formula  theory  remark  result
P4/nmm BiOI(001) on P-3m1 SrMg2Sb2(0001)  ML-r2SCAN+rVV10 with HSE06 band edges  -  valence band offset (BiOI relative to SrMg2Sb2) -2.71 eV
cubic MgAl2O4(111)/orthorhombic BaI2(101) junction  ML-r2SCAN+rVV10 with HSE06 band edges  -  valence band offset (MgAl2O4 relative to BaI2) -0.94 eV
wurtzite-stannite Cu2HgSiS4(110)/polar orthorhombic ZrO2(110) junction  ML-r2SCAN+rVV10 with HSE06 band edges  -  valence band offset (Cu2HgSiS4 relative to ZrO2) 2.30 eV
tetragonal BaWO4(101)/rhombohedral Ga2O3(01-12) junction  ML-r2SCAN+rVV10 with HSE06 band edges  -  valence band offset (BaWO4 relative to Ga2O3) -0.64 eV
orthorhombic Ca2Sn(001)/cubic MgSe2(100) junction  ML-r2SCAN+rVV10 with HSE06 band edges  -  valence band offset (Ca2Sn relative to MgSe2) 1.69 eV
antifluorite K2Te(110)/cubic C(111) junction, lattice match 2  ML-r2SCAN+rVV10 with HSE06 band edges  -  valence band offset (K2Te relative to C) 0.07 eV
R3c Ag3AsSe3(11-20) on I41/amd HfSiO4(100)  ML-r2SCAN+rVV10 with HSE06 band edges  -  valence band offset (Ag3AsSe3 relative to HfSiO4) 3.89 eV
monoclinic ScNbO4(11-1)/monoclinic ScAl3N4(010) [wurtzite (11-20)] junction  ML-r2SCAN+rVV10 with HSE06 band edges  -  valence band offset (ScNbO4 relative to ScAl3N4) -1.34 eV
Fm-3m MgSe(100) on P63/mmc InSe(0001)  ML-r2SCAN+rVV10 with HSE06 band edges  -  valence band offset (MgSe relative to InSe) 0.24 eV
orthorhombic InI(001)/orthorhombic BiScO3(001) junction  ML-r2SCAN+rVV10 with HSE06 band edges  -  valence band offset (InI relative to BiScO3) 1.81 eV
F-43m InP(110) on Pmc21 ScAlN2(100) [wurtzite (11-20)]  ML-r2SCAN+rVV10 with HSE06 band edges  -  valence band offset (InP relative to ScAlN2) 1.00 eV
cubic BN(110)/tetragonal ZnGa2S4(100) junction  ML-r2SCAN+rVV10 with HSE06 band edges  -  valence band offset (BN relative to ZnGa2S4) 0.09 eV
P63/mmc WSe2(0001) on I41/a NbO2(100)  ML-r2SCAN+rVV10 with HSE06 band edges  -  valence band offset (WSe2 relative to NbO2) 0.17 eV
P63/mmc WSe2(0001) on F-43m CdTe(110)  ML-r2SCAN+rVV10 with HSE06 band edges  -  valence band offset (WSe2 relative to CdTe) 0.34 eV
cubic Rb2Te(111)/M'-type GdTaO4(010) junction  ML-r2SCAN+rVV10 with HSE06 band edges  4f levels left out  valence band offset (Rb2Te relative to GdTaO4) 3.99 eV
Fm-3m PbS(100) on I4/mcm Ba3SiO5(001)  ML-r2SCAN+rVV10 with HSE06 band edges  -  valence band offset (PbS relative to Ba3SiO5) 0.88 eV
Pnma Ca2Sn(001) on I41/amd HfSiO4(100)  ML-r2SCAN+rVV10 with HSE06 band edges  -  valence band offset (Ca2Sn relative to HfSiO4) 5.71 eV
cubic Ca3SnO(110)/antifluorite Na2O(111) junction  ML-r2SCAN+rVV10 with HSE06 band edges  -  valence band offset (Ca3SnO relative to Na2O) 3.55 eV
cubic LaAlO3(110)/B1 KF(100) junction  ML-r2SCAN+rVV10 with HSE06 band edges  -  valence band offset (LaAlO3 relative to KF) 2.83 eV
orthorhombic HfGeTe4(010)/hexagonal SrIn2P2(0001) junction  ML-r2SCAN+rVV10 with HSE06 band edges  -  valence band offset (HfGeTe4 relative to SrIn2P2) -0.01 eV
Fm-3m BaO(100) on R-3m TlSbTe2(10-14)  ML-r2SCAN+rVV10 with HSE06 band edges  -  valence band offset (BaO relative to TlSbTe2) -1.55 eV
trigonal CaMg2Bi2(0001)/cubic CuI(110) junction, lattice match 2  ML-r2SCAN+rVV10 with HSE06 band edges  -  valence band offset (CaMg2Bi2 relative to CuI) 1.39 eV
cubic PbSe(100)/rhombohedral RbTmS2(10-11) junction, lattice match 3  ML-r2SCAN+rVV10 with HSE06 band edges  4f levels left out  valence band offset (PbSe relative to RbTmS2) 1.64 eV
monoclinic LuNbO4(010)/tetragonal Ag2BaGeS4(001) junction  ML-r2SCAN+rVV10 with HSE06 band edges  -  valence band offset (LuNbO4 relative to Ag2BaGeS4) -3.02 eV